Calculated results with some random noise added

[approximate HSE] baddeleyite-type hafnium dioxide, N_O–Si_Hf pair (remark: N_O–Si_Hf(+5) can rearrange into a lower defect; N_O–Si_Hf(+4) has rearranged away from the named sites): transition level below conduction band (+5/+4) = 5.9 eV